{"compound": "Rb₂LiAsBr₆", "space_group": "P-1", "method": "ML-r2SCAN+rVV10", "conduction-band effective mass [m_e]": 0.71}
{"compound": "CdInPSe", "space_group": "R3m", "system": "lithium dopant on a cadmium site", "method": "ML-DD-RSH-CAM", "remark": "further charges may be stable", "E(0/−1) - E_VBM [eV]": 0.13}
{"compound": "C₂₀H₄₂S₂", "space_group": "P-1", "method": "ML-r2SCAN+rVV10", "conduction-band effective mass [m_e]": 2.64}
{"compound": "V₃Pd deposited on InAlP₂ (001)", "method": "ML-r2SCAN", "interface energy [J/m^2]": 0.02}
{"compound": "FeCu₆Zn₁₂", "space_group": "R-3", "method": "ML-r2SCAN", "electron-phonon resistivity at 300 K [μΩ-cm]": 16.9}
{"compound": "Zr₆NbAl₈Ni₄Mo₅", "space_group": "Immm", "method": "ML-r2SCAN", "bulk elastic modulus [GPa]": 160}
{"compound": "film of largely disordered TaY on a-SiO₂", "method": "ML-r2SCAN", "remark": "a learned potential made the glass; this method failed a lab check", "EWF [eV]": 3.19}
{"compound": "Ni₈C₅ (01-12) (R-3m) with a BaWO₄ (001) overlayer", "method": "ML-r2SCAN+rVV10", "remark": "this method failed a lab check", "work per unit area to separate the interface into two free surfaces [J/m^2]": 1.25}
{"compound": "Si (100) with a SnF₄ (001) overlayer", "method": "ML-r2SCAN+rVV10", "remark": "this method failed a lab check", "work per unit area to separate the interface into two free surfaces [J/m^2]": 1.42}
{"compound": "Y₃RuPt₂In₂Pd", "space_group": "P4mm", "method": "ML-r2SCAN", "bulk elastic modulus [GPa]": 114}
{"compound": "ZnRhAu₂", "space_group": "P4/mmm", "method": "ML-r2SCAN", "free-carrier plasma frequency [eV]": 5.41}
{"compound": "In₃O₂", "space_group": "Cmme", "system": "(111) surface plane", "method": "an ML model of the study of adsorption in HSE06+D4 (starting from r2SCAN's structures)", "adsorption energy of hydrogen from HSE06 with the D4 dispersion correction [eV]": -0.30}